Crystal, Space group, System, Method, Remark, Result
Cd3Sc, "P6_3/mmc, No. 194", -, ML-DFT (r2SCAN), -, optical absorption per unit volume of a small spherical particle in water between 700 and 1350 nm 5.2 μm²/μm³
Sc2Ni3Ag3, Pmmm, -, ML-DFT (r2SCAN), -, Im ε_inter at ħω = 5 eV 5.6
CCa2I3LiN2, "Fd-3m, No. 227", -, ML-r2SCAN shifted to the HSE06 gap, -, absorption coefficient at 589 nm from direct transitions 0 per μm
Na3O7Si2Y, "P6_3/mmc, No. 194", -, ML-DFT (r2SCAN), -, predicted volume deformation potential of the band gap aV -2.1 eV
Sn7Ga2, P-31m, -, ML-DFT (r2SCAN), -, VLT (10 nm film) 12 %
HoKO2, "I4_1/amd, No. 141", -, ML-r2SCAN + SOC, 4f levels left out, r2SCAN+SOC band gap 4.5 eV
Mg4InPSe4, P63/mmc, -, ML-hybrid DFT (HSE06), -, refractive index (RI) 2.6
ZrPt7Ge2, I4/mmm, -, ML-DFT (r2SCAN), -, Im ε_inter at ħω = 0.5 eV 26
Cs6F9NPdSr2, "Cm, No. 8", -, ML-DFT (r2SCAN), -, elastic modulus c11 54 GPa
PdRe4Ta5, "P4/mmm, No. 123", -, ML-DFT (r2SCAN), -, Im ε_inter at ħω = 5 eV 18
B4Bi2Y3, "P-3m1, No. 164", -, ML-DFT (r2SCAN), "probably metallic, and in good metals electrons carry most of the heat", minimum lattice thermal conductivity 0.68 W/mK
ordered WSe1.5S0.5, "P3m1, No. 156", "neutral W vacancy, W-rich", ML-r2SCAN+rVV10, -, ΔM_net 0.0 μB
Be3PoTe2, P21/c, at 300 K, ML-r2SCAN+rVV10, -, thermal diffusivity α (lattice only) 15 mm²/s
Zn3In4SnSe11, P-1, at 300 K, ML-r2SCAN+rVV10, -, median τph (heat carriers) 31 ps
NbPd3 on Ga2AsSb(110), -, -, ML-r2SCAN with HSE06 band edges, this method failed a lab check, p-type Schottky barrier height 0.3 eV
ClGaO3Sr2, "P4/nmm, No. 129", -, ML-r2SCAN+rVV10 shifted to the HSE06 gap, -, lowest photon energy with direct absorption coefficient α_dir ≥ 1 μm⁻¹ 4.9 eV